A fitted model's guesses for possibly hypothetical materials

We ran ML-r²SCAN on orthorhombic Mg1 Rh1 Si1(201) (No. 62) and found that its WF is 4.00 eV.

We ran ML-r²SCAN on tetragonal Hf1 Sn1 Ta2(110) (No. 131) and found that its WF is 4.04 eV.

When rhombohedral B5 Sc3 Si1(10-10) (No. 155) is calculated with ML-r²SCAN, the WF is 3.53 eV.

We ran ML-r²SCAN on the (011) surface of HfTaGe (P1) and found that its WF is 3.91 eV.

When tetragonal Co1 Ga2 Mg2(001) (No. 139) is calculated with ML-r²SCAN, the WF is 3.37 eV.

When orthorhombic Cu3 Ge1 Si3 Te1 Zr4(001) (No. 71) is calculated with ML-r²SCAN, the WF is 4.67 eV.

When orthorhombic Ir3 Si2(100) (No. 63) is calculated with ML-RPBE, the WF is 4.83 eV.

When hexagonal Bi1 Pd1 Rh2(11-22) (No. 187) is calculated with ML-r²SCAN, the WF is 4.47 eV.